Estimates for ideal, clean interfaces

formula; functional; remark; work of separation per unit area [J m⁻²]
tetragonal Mo2N(001) on tetragonal RuIn3(001); ML-r2SCAN+rVV10; this method failed a lab check: work of separation; 2.21
cubic ZrB12(110) on cubic Nb3Sn(110); ML-r2SCAN+rVV10; -; 6.29
Pm-3m ScPt(110) on R-3m RbSmO2(10-11); ML-r2SCAN+rVV10; this method failed a lab check: work of separation; 0.85
hexagonal Os(0001) on monoclinic SrAl4O7(100); ML-r2SCAN+rVV10; this method failed a lab check: work of separation; 1.06
F-43m ZnTe(110) on P-4m2 AlInAs2(112) [zincblende (110)]; ML-r2SCAN+rVV10; -; 1.24
rhombohedral KSmS2(0001) on cubic K2PtCl6(100); ML-r2SCAN+rVV10; -; 0.58
hexagonal TaSi2(0001) on monoclinic CuAl(001); ML-r2SCAN+rVV10; -; 3.25
cubic V(110) on orthorhombic Rh2O3(001); ML-r2SCAN+rVV10; this method failed a lab check: work of separation; 5.96
F-43m CdSe(110) on P21/c SrNb2O6(010); ML-r2SCAN+rVV10; -; 0.53
hexagonal Zn(0001) on orthorhombic PtSi(011); ML-r2SCAN+rVV10; -; 1.64
monoclinic NbSe3(10-1) on tetragonal FePt(101); ML-r2SCAN+rVV10; -; 1.05
hexagonal CdBr2(0001) [4H polytype] on orthorhombic AlO2H(100); ML-r2SCAN+rVV10; -; 0.2
cubic NbC(100) on monoclinic Ni3Sn4(20-1); ML-r2SCAN+rVV10; -; 1.67
rhombohedral As(0001) on hexagonal Ru7B3(0001); ML-r2SCAN+rVV10; -; 2.66
tetragonal Zr2Ni(211) on cubic MgSe(100); ML-r2SCAN+rVV10; this method failed a lab check: work of separation; 1.56
tetragonal CoPt(101) on rhombohedral RbDyO2(0001); ML-r2SCAN+rVV10; this method failed a lab check: work of separation; 0.48